As discussed, the ML-estimated point of fusion of ZnIn intermetallic is 396 K.
As discussed, the ML-estimated point of fusion of Ga2Li3SbSe6 is 1045 K.
As discussed, the ML-estimated point of fusion of Rb3TbCl6 is 1098 K.
As discussed, the ML-estimated point of fusion of gallium hafnium oxide (Ga2Hf2O7) is 2945 K.
As discussed, the ML-estimated point of fusion of hafnium silicide (Hf5Si3) is 2863 K.